# ML estimates for known or invented materials

ML-r²SCAN with HSE06 band edges run on Bi2(HPO3)3·H2O (space group P21/c), interstitial Bi (remark: further charges may be stable) finished: (+1/0) level relative to the valence band maximum = 3.59 eV
ML-HSE run on LiBiGa6O12 (space group R-3), Ga on the Li site (remark: further charges may be stable) finished: (+1/0) level relative to the valence band maximum = 2.72 eV
ML-DD-RSH-CAM run on Cu2MgSiSeS3 (space group Cm), Al dopant on a Mg site (remark: further charges may be stable) finished: (+1/0) level relative to the valence band maximum = 2.76 eV
ML-DD-RSH-CAM run on Ba3In2O6 (space group I4/mmm), Al dopant on a Ba site (remark: further charges may be stable) finished: (+1/0) level relative to the valence band maximum = 3.13 eV
ML-HSE run on Ga2Se3 (space group Pnma), Zr on Ga's site (remark: further charges may be stable) finished: (+1/0) level relative to the valence band maximum = 1.67 eV
ML-r²SCAN with HSE06 band edges run on Mo2O4(P2O7) (space group Pnma), interstitial Cu (remark: further charges may be stable) finished: (+1/0) level relative to the valence band maximum = 3.38 eV
ML-r²SCAN with HSE06 band edges run on orthorhombic YAlO3, Cr dopant on an Y site (remark: further charges may be stable) finished: (+1/0) level relative to the valence band maximum = 1.41 eV
ML-DD-RSH-CAM run on CsLa(SiO3)2 (space group C2/c), interstitial Cs (remark: further charges may be stable) finished: (+1/0) level relative to the valence band maximum = 7.61 eV
ML-r²SCAN with HSE06 band edges run on KMgF3 (space group Pm-3m), Cl dopant on a F site (remark: further charges may be stable) finished: (+1/0) level relative to the valence band maximum = 1.69 eV
ML-r²SCAN with HSE06 band edges run on BaHfF6 (space group Cmme), S dopant on a F site (remark: further charges may be stable) finished: (+1/0) level relative to the valence band maximum = 4.07 eV
ML-r²SCAN+rVV10 with HSE06 band edges run on ordered ZnS0.5Se0.5 (space group P-4m2), Cr dopant on a Zn site (remark: further charges may be stable) finished: (+1/0) level relative to the valence band maximum = 0.81 eV
ML-HSE run on YPO4 (space group I41/amd), Zr on Y's site (remark: further charges may be stable) finished: (+1/0) level relative to the valence band maximum = 5.17 eV